ML estimates for possibly hypothetical materials (not first-principles results).

Q: What does ML-r2SCAN give for TlSbH2Cl8 [#2]?
A: The r2SCAN Eg w/o SOC is 2.29 eV.

Task: estimate the ML-r2SCAN result for ScYTe3 (scandium yttrium telluride) [#12].
Answer: r2SCAN Eg w/o SOC 0.41 eV

Task: estimate the ML-r2SCAN result for P2Cu2ZrS5 [#12].
Answer: r2SCAN Eg w/o SOC 0.59 eV

Task: estimate the ML-r2SCAN result for Fe2W2O9 [R3].
Answer: r2SCAN Eg w/o SOC 2.07 eV